Estimates, from a fitted model

The ML-estimated static dielectric constant ε_s of orthorhombic HoPrO3 [Pnma] is usually quoted as 23.7.